- trigonal Cs2PtC2(10-10) with a trigonal MgBr2(0001) overlayer: ML-r²SCAN+rVV10 with HSE06 band edges valence band step from Cs2PtC2 to MgBr2 -5.40 eV
- Sr3CrSbO7 (I4mm, tetragonal): ML-r²SCAN+U enthalpy of formation -2.69 eV/atom
- SnSi on amorphous SiO2: ML-r2SCAN (remark: a learned potential made the glass; this method failed a lab check) effective workfunction Φ_eff 4.11 eV
- Er2Si2O7 (Fd-3m): ML-DD-r²SCANH (remark: 4f levels left out) predicted energy band gap 7.99 eV